# Approximate values from a learned model for real and hypothetical materials (not calculations)

Sn<sub>4</sub>MnTi (No. 180) by ML-r2SCAN+rVV10 => E<sub>f</sub> -0.1 eV/atom
SrZr4(PO4)6 (R-3), Ni on Zr's site, in the growth that favours it most by ML-r2SCAN with HSE06 band edges (remark: further charges may be stable) => defect formation enthalpy with the Fermi energy at midgap 0.8 eV
TiTmTe<sub>2</sub> (No. 194), (10-12)-oriented surface by ML-r2SCAN => work function Φ 3.4 eV
ThTeO5 (C2/c), (11-2) surface, from the bulk band edges by ML-r2SCAN => IP 7.2 eV
Fm-3m Cu(100) on R-3m RbHoSe2(10-14) by ML-r2SCAN+rVV10 (remark: this method failed a lab check) => ideal work of separation (W<sub>sep</sub>) 1.0 J/m2
KCu3S2 (C2/m), interstitial H, in the growth that favours it most by ML-r2SCAN with HSE06 band edges (remark: further charges may be stable) => defect formation enthalpy with the Fermi energy at midgap 1.7 eV
Ti2ThBa4SiO12 (P2_1) by ML-r2SCAN => predicted band gap E<sub>g</sub> 3.4 eV
MnF<sub>2</sub>(101) [P4<sub>2</sub>/mnm] grown on Cu<sub>2</sub>ZnSnS<sub>4</sub>(100) [I-4], coincidence cell 2 by ML-r2SCAN+rVV10 (remark: this method failed a lab check) => ideal work of separation (W<sub>sep</sub>) 0.6 J/m2
RuAsP (No. 10) by ML-r2SCAN => effective hole mass 0.5 m₀
IrRb<sub>2</sub>Cl<sub>2</sub>F<sub>4</sub> (No. 69) by ML-r2SCAN+rVV10 => average electron effective mass 18 m₀
β-(Al<sub>0.75</sub>Ga<sub>0.25</sub>)<sub>2</sub>O<sub>3</sub>/β-Al<sub>0.5</sub>In<sub>0.25</sub>Ga<sub>1.25</sub>O<sub>3</sub> heterostructure on β-Al<sub>0.25</sub>Ga<sub>1.75</sub>O<sub>3</sub>(010) by an ML model of a dielectric-dependent hybrid+SOC (remark: this method failed a lab check) => conduction band offset ΔE<sub>c</sub> (positive if lower in the first layer) -1.3 eV
BaCdS2 (Pnma) by ML-r2SCAN, without spin-orbit coupling, over all directions => average electron effective mass 0.3 m₀